Estimated by a model fitted to DFT

With ML-DFT-HSE06, we obtain for Si on Hf's site next to interstitial F in HfZrO4 (space group Pc) (an ordered alloy) an association energy (> 0 is attractive) for (Si(Hf)–Fᵢ)⁻ from Si(Hf)⁰ + Fᵢ⁻ of 0.75 eV.